# Learned estimates of DFT results (not calculations)

When CeS8Cl2 (space group C2/c) is calculated with ML-r2SCAN+rVV10, the conduction-band effective mass is 33 mₑ.
When VNi3(001) [I4/mmm] on BiOBr(001) [P4/nmm] is calculated with ML-r2SCAN+rVV10 with HSE06 band edges (remark: this method failed a lab check), the φ_Bn is -0.55 eV.
When an AuIn2(111) contact to monolayer GeSe is calculated with ML-r2SCAN+rVV10 with HSE06 band edges (remark: this method failed a lab check), the φ_Bn is 0.81 eV.
When P4/mmm NbIr(110) on I-42d CuAlS2(110) is calculated with ML-r2SCAN+rVV10 (remark: this method failed a lab check), the W_sep is 2.35 J/m².